Machine-learning estimates, not calculations

## AgScO2(01-12) covered by Nb3Ge(100)
ML-r2SCAN+rVV10 results
remark: this method failed a lab check: work of separation
W_sep: 2.35 J/m2

## V3Sb(111) covered by Nb3Ge(100)
ML-r2SCAN+rVV10 results
W_sep: 4.45 J/m2

## tetragonal YSi2(101) covered by TiW(111) [bcc (111)]
ML-r2SCAN+rVV10 results
W_sep: 4.36 J/m2

## TiRu(110) covered by PdAs2(110)
ML-r2SCAN+rVV10 results
W_sep: 3.24 J/m2

## LiI(100) covered by KYS2(0001)
ML-r2SCAN+rVV10 results
W_sep: 0.18 J/m2

## Ag3AsS4(010) covered by Cu2CdGeS4(010)
ML-r2SCAN+rVV10 results
W_sep: 0.7 J/m2

## NdB6(111) covered by Ti2GaN(0001)
ML-r2SCAN+rVV10 results
W_sep: 4.01 J/m2

## InP(111)B covered by Ge2Sb2Te5(0001)
ML-r2SCAN+rVV10 results
W_sep: 0.41 J/m2

## ZrAl3(001) covered by Ta2Ni(101)
ML-r2SCAN+rVV10 results
W_sep: 3.99 J/m2

## LaZn5(11-21) covered by NbAs(001)
ML-r2SCAN+rVV10 results
W_sep: 3.42 J/m2

## RuAl(110) covered by ZrSi(001)
ML-r2SCAN+rVV10 results
W_sep: 3.75 J/m2

## RbSmS2(10-14) covered by V2AlC(0001)
ML-r2SCAN+rVV10 results
remark: this method failed a lab check: work of separation
W_sep: 1.97 J/m2

## R-3m NaYS2(0001) on I41/amd YPO4(100)
ML-r2SCAN+rVV10 results
W_sep: 0.41 J/m2

## Ir2P(110) covered by NbGe2(10-10)
ML-r2SCAN+rVV10 results
W_sep: 3.36 J/m2

## monoclinic BiVO4(010) covered by AcH2(111)
ML-r2SCAN+rVV10 results
remark: this method failed a lab check: work of separation
W_sep: 1.9 J/m2

## P42/mnm IrO2(100) on Pm-3m NdHg(110)
ML-r2SCAN+rVV10 results
W_sep: 4.32 J/m2